Estimates from a network trained on simulations.

crystal; space group; system; theory; remark; result
CuBe2AlO4; R-3m; -; ML-r²SCAN+U and HSE06; -; electronic permittivity 3.86
HoIn; Pm-3m; -; ML-r²SCAN; -; phonon-limited resistivity at 300 K 27.8 μΩ cm
Al0.8125Ga0.1875As/Al0.375Ga0.625As on GaAs(001); -; -; ML-HSE06 + spin-orbit coupling; this method failed a lab check; hole barrier from the first layer into the second -0.26 eV
Rh; Fm-3m; dilute W solute; ML-r²SCAN; -; heat of solution from its element -1.14 eV
bilayer ZrNI; -; -; ML-r²SCAN+rVV10; this method failed a lab check; work of separation 0.261 J/m²
RbZn13CrIn2Ir; P-3; -; ML-r²SCAN; -; bulk modulus 54 GPa
film of Ag(111) on NbO(110); -; -; ML-r²SCAN+rVV10; this method failed a lab check; work of separation 2.08 J/m²
S-Ge-Ga glass (19 at.% Ge and 15 at.% Ga, balance S); -; -; an ML model of a learned potential; -; density 2.78 g/cm³
MnPd3Au12; P4/mmm; -; ML-PBEsol; -; bulk modulus 171 GPa
Cd2AlO4; C2/c; -; ML-GW (G₀W₀@r²SCAN); -; estimated band gap 2.34 eV
Ge0.9375Sn0.0625/Si0.125Ge0.875 on GaAs(001); -; -; ML-HSE06 + spin-orbit coupling; this method failed a lab check; electron barrier from the first layer into the second 0.09 eV
Ni-W-N-Si glass (26 at.% W, 12 at.% N and 7 at.% Si, balance Ni); -; -; ML-r²SCAN; a learned potential made the glass; formation energy 0.00 eV/atom